ML-r2SCAN+rVV10 with HSE06 band edges gives cubic Au(100) deposited on orthorhombic LaScO3(100) (remark: this method failed a lab check) an electron barrier height of 3.09 eV.